Crystal  Symmetry  Method  ε″ (interband, 1.25 eV)
Y2Ir2Zn3  P-62m  ML-DFT (r2SCAN)  33.9
Cu₂OsHf  Fm3̄m, cubic  ML-DFT (r2SCAN)  32.6
Ca4La3Co2Rh  Immm  ML-DFT (r2SCAN)  25.3
Pd₁₂Ir₉Ga₃La₄Ca₂  Pm, monoclinic  ML-DFT (r2SCAN)  34.9
InZnPt  P6̄2m, hexagonal  ML-DFT (r2SCAN)  40.3
Ba₂Sc₂La  P4/mbm, tetragonal  ML-DFT (r2SCAN)  26.8
Ru₄TmB₄  I4₁/acd, tetragonal  ML-DFT (r2SCAN)  28.8
Co₂TiP₄  Immm, orthorhombic  ML-DFT (r2SCAN)  21.4
ZnAg₆O₈  Fm3̄m, cubic  ML-DFT (r2SCAN)  3.60
GaSc₆Sb₂Se₃  C2/m, monoclinic  ML-DFT (r2SCAN)  16.4
O₉BiPt₂  P4/mmm, tetragonal  ML-DFT (r2SCAN)  6.5
AgCuZn  Imma  ML-DFT (r2SCAN)  21.2
PtCoSr₂N  P4/mmm, tetragonal  ML-DFT (r2SCAN)  14.8
Nb₅V₄B₃Ir₂  Cmce, orthorhombic  ML-DFT (r2SCAN)  43.1
CrHgS₂  I4/mcm, tetragonal  ML-r2SCAN+rVV10  4.54
Au₂IrY₈  C2/m, monoclinic  ML-DFT (r2SCAN)  27.0
Al₉Pd₃Mg  C2/m, monoclinic  ML-DFT (r2SCAN)  51.8
YPtLa  P6̄2m, hexagonal  ML-DFT (r2SCAN)  24.3
Ag₆MgSc₅  Immm, orthorhombic  ML-DFT (r2SCAN)  10.0
AlMnSi₂  I4̄m2, tetragonal  ML-DFT (r2SCAN)  16.4
Au₂Pt₂CuGa₂Al  P4mm, tetragonal  ML-DFT (r2SCAN)  21.0
CaSi₄NiPt₃  P2, monoclinic  ML-DFT (r2SCAN)  17.1
Er₂Ge₃Pd₅  P4/mnc, tetragonal  ML-DFT (r2SCAN)  27.8
Ca₃Au  Pmmn, orthorhombic  ML-DFT (r2SCAN)  17.1